a BaAg₅(0001)/rhodium(III) oxide (001) Schottky contact was studied in ML-r2SCAN+rVV10 with HSE06 band edges (remark: this method failed a lab check), where its electron Schottky barrier equals 1.05 eV. triclinic Sr₃Zr₂Ti(BO₃)₆ in P1̄, #2 was studied in ML-r²SCAN, where its mh equals 7.2 m_e. orthorhombic Be₈GeSi₂Bi₂Se₇ in Pmm2, #25 was studied in ML-r²SCAN, where its average lattice thermal conductivity κL at 300 K without isotope scattering (Boltzmann transport equation, r2SCAN) equals 33 W/m·K. monoclinic InSbSe₄ in P2/m, #10 was studied in ML-r2SCAN+rVV10, where its compression modulus equals 33.8 GPa. Cs3Rb3Lu2Co2Cl18 in P-1 was studied in ML-r2SCAN and r2SCAN+rVV10, where its static dielectric constant ε0 equals 6.9. The (312) surface plane of tetragonal ZnGeN₂ in I4̄2d, #122 was studied in ML-r²SCAN, where its E_vac − E_VBM equals 5.57 eV. Within ML-r²SCAN, TmLu3Ge8 in R3m is found to have an intrinsic resistivity at 300 K of 36.5 micro-ohm cm. Within ML-HSE, orthorhombic Y₂GeO₅ in Amm2, #38 is found to have an estimated bandgap energy of 4.96 eV. Within ML-r²SCAN, the (010) surface plane of orthorhombic Zr₃NbZn₂ in Cmmm, #65 is found to have a work function of 4.03 eV. amorphous alumina with an IrW overlayer was studied in ML-r²SCAN (remark: a learned potential made the glass), where its W_sep (unrelaxed) equals 2.32 J/m^2. Sc3Mn5Co2IrRu in P4/mmm was studied in ML-r²SCAN, where its estimated bandgap energy equals 0.00 eV. Within ML-r²SCAN, rhombohedral Ce₂ThB₆C₃ in R3̄m, #166 is found to have a shear modulus G of 127 GPa. Within ML-r2SCAN+rVV10, lead(110)/bismuth oxychloride monolayer is found to have a Wad (unrelaxed) of 0.28 J/m^2. orthorhombic Rb₃AuSi₄ in Pmmn, #59 was studied in ML-r²SCAN, where its static dielectric constant ε0 equals 11.4. Within ML-HSE06 + SOC, Si0.0625Ge0.90625Sn0.03125/Ge on Si0.25Ge0.75(001) (remark: this method failed a lab check) is found to have a conduction band step from Si₀.₀₆₂₅Ge₀.₉₀₆₂₅Sn₀.₀₃₁₂₅ to Ge of 0.01 eV. Within ML-r2SCAN+rVV10, thallium(101̄0)/WSSe monolayer (S side down) is found to have a Wad (unrelaxed) of 0.41 J/m^2.